formula	space group	functional	mean imaginary part of the interband dielectric function from 800 to 2500 nm
Ca4P3	I-43d, cubic	ML-r²SCAN+rVV10	8.4
MgPt2Zn3Si2	P3m1, trigonal	ML-r²SCAN	13.5
Hf4ZrMo	C2/m, monoclinic	ML-r²SCAN	42.1
Ga2Co4InSn	P-3m1, trigonal	ML-r²SCAN	27.6
SrScPb2As2	P4mm, tetragonal	ML-r²SCAN+rVV10	11.9
TbNiRh2	Cmcm, orthorhombic	ML-r²SCAN	53.5
CaMgBi2	I4/mmm, tetragonal	ML-r²SCAN+rVV10	4.8
Ti3VRh2	P4/mmm, tetragonal	ML-r²SCAN	47.4
Gd2Pd2Ba	P4/mbm	ML-r²SCAN	32.7
Mn2FeMg2IrAl2	P-4m2, tetragonal	ML-r²SCAN	31.6
Pd2Au3Ga2	C2/m, monoclinic	ML-r²SCAN	33.5
InMg3Pt4	P4/mmm, tetragonal	ML-r²SCAN	23.8